Estimates, from a fitted model

# ML-estimated elastic stiffness c_11 [GPa]; ML-estimated bulk modulus [GPa]; ML-estimated Debye temperature [kelvin]; ML-estimated melting point [K]
VFeNi 239, 182, 439, 1462
Mn₂₃Al₂₃Co₅₄ 261, 179, 464, 1658
Ge₀.₃₈Sn₀.₆₂ 83, 55, 249, 670
Ru₀.₅₂Rh₀.₄₈ 480, 285, 487, 2266
Er2FeAl4Si0.6Ge1.4 176, 96, 370, 1428
RbLuICl3 36.9, 16.5, 138, 951
Al0.736Ga0.064Co6.32W0.88 278, 209, 452, 1532
Cr₀.₇₆Ru₀.₂₄ 342, 218, 491, 1822
Cs3Zn2B2F13 47.6, 24.0, 220, 744
Ti₀.₈₁Sb₀.₁₉ 179, 108, 292, 1823
Si₀.₀₆B₀.₉₄ 408, 193, 1171, 1939
Ba₀.₂Sr₀.₈FeO₂.₉₇₉ 234, 142, 490, 1627
ScSb₁₂Ru₄ 178, 103, 275, 1341
RbCdH₃ 40.5, 19.0, 226, 589
GeC 399, 198, 741, 2030
LaN₂ 205, 123, 391, 1699
Si₀.₀₉Ge₀.₉₁ 126, 77, 374, 1016
Ni₀.₉₉Co₀.₀₁ 260, 190, 471, 1716
Mg3Ga2Si3O12 [Ia-3d] 281, 164, 696, 1897
SrRu₃ 203, 124, 237, 1531
NbVRh 317, 224, 355, 1760
Pd₀.₈Rh₀.₂ 253, 195, 302, 1688
C₀.₉₉B₀.₀₁ 1035, 425, 2090, 2280
NaCaF3 118, 57, 465, 1274